Predictions of a model fitted to DFT for materials that may not exist (not calculations):

When InP/Cd0.125Mg0.875Se on Zn0.625Cd0.375Se(001) is calculated with ML-HSE06+SOC (remark: this method failed a lab check), the valence band step from Cd₀.₁₂₅Mg₀.₈₇₅Se to InP is 1.17 eV. We ran ML-r²SCAN+rVV10 with HSE06 band edges on the YPt₃ (111)/Cd₂GeAs₄ (100) interface (remark: this method failed a lab check) and found that its n-type barrier height is 0.46 eV. When the Pb₂ZrTiO₆ (110) [perovskite (100)]/ε-GaSe (0001) heterointerface is calculated with ML-r²SCAN+rVV10 with HSE06 band edges, the valence band step from GaSe to Pb₂ZrTiO₆ is -0.16 eV. When a-Te₈₅Sb₈Si₇ is calculated with ML-r²SCAN+D3 (remark: a learned potential made the glass), the predicted bandgap without tail states is 0.91 eV. We ran ML-r²SCAN with HSE06 band edges on the interface between V₃Ge and In₂AsP (001) (remark: this method failed a lab check) and found that its n-type barrier height is 0.04 eV. We ran ML-r²SCAN with HSE06's shift on a-Ta₂O₅-HfO₂ (molar ratio 73.9:26.1) (remark: a learned potential made the glass; this method failed a lab check) and found that its predicted E_Tauc is 4.69 eV. When Ho₆Zr₅GeO₂₁ (No. 1) (for T = 300 K) is calculated with ML-r2SCAN, the lattice thermal conductivity κ_l in the absence of isotopic disorder is 2.69 W/(m·K). We ran ML-r2SCAN on Y-doped Rh at 600 K and found that its Gibbs energy of GB segregation is -1.20 eV. When the (101) facet of Mg₂₃CdN₁₆ (No. 1) is calculated with ML-r2SCAN, the surface formation energy is 1.41 J m⁻². When CdAl₄P₄S (No. 8) is calculated with ML-HSE06, the predicted energy gap is 2.59 eV. When the interface between Mo₅Si₃ and Ga₂AsSb (001) is calculated with ML-r²SCAN with HSE06 band edges (remark: this method failed a lab check), the n-type barrier height is 0.16 eV. When a-HfO₂ covered by Pd₃Au is calculated with ML-r2SCAN (remark: a learned potential made the glass; this method failed a lab check), the effective gate work function φ_m,eff is 4.95 eV.